{"formula": "ScAlTe3", "sg": "No. 36", "case": "H_i center, under the most favorable growth conditions for the defect", "xc": "ML-r2SCAN+rVV10 with HSE06 band edges", "remark": "further charges may be stable", "E_f(q = -1, EF = E_VBM) [eV]": 2.26}
{"formula": "PbSe", "sg": "Fm-3m", "case": "Bi on Pb's site, in the growth that favours it most", "xc": "ML-r2SCAN+rVV10 with HSE06 band edges", "remark": "further charges may be stable", "E_f(q = -1, EF = E_VBM) [eV]": 1.51}